Estimated by a model fitted to DFT

ferroelectric orthorhombic HfO2, Ti_Hf-Ni_i complex / estimated HSE06 (remark: shallow levels aren't counted) / ε(+3/+2) referenced to the valence band edge 1.15 eV
NiSi, O on the Ni site paired with a Ni vacancy, orthorhombic / estimated r2SCAN / migration barrier 1.89 eV
WS2 in P63/mmc, interstitial Zr atoms in charge state +2, bulk 2H / ML-r2SCAN / migration barrier 1.61 eV
Si in Fd-3m, -2 state of substitutional N on the Si sublattice diffusing with a Si vacancy, diamond-cubic / estimated r2SCAN / kinetic barrier to long-range diffusion 2.7 eV
4H-SiC, Sb substituting for Si paired with Sc on the Si site / ML-predicted HSE06 / binding energy of the pair in charge state 0 0.34 eV
Al2O3 in R-3c, Sn migration by the interstitial mechanism, corundum, charge +2 / ML-predicted HSE06 / energy barrier for diffusion (excluding formation) 2.46 eV
bulk 2H-MoS2, substitutional niobium on the molybdenum sublattice next to substitutional scandium on the molybdenum sublattice / ML-HSE06 (remark: shallow levels aren't counted) / (-1/-2) level measured from the valence band maximum 0.38 eV
β-Si3N4 in P63/m, complex of the N vacancy and a Si vacancy / ML-predicted HSE06 / complex binding energy for total charge -5 -0.39 eV